amorphous Sn0.28Zn0.25Ge0.26W0.21O1.96 / ML-r2SCAN+rVV10 (remark: a learned potential made the glass) / energy of formation ΔE_f -1.8 eV/atom